Machine-learning estimates for materials that may not exist

Q: What does ML-r2SCAN+rVV10 with HSE06 band edges give for the tetragonal OsAl2 (001)/cubic CdS (100) heterointerface?
A: The valence-band edge of OsAl2 above that of CdS is 1.36 eV.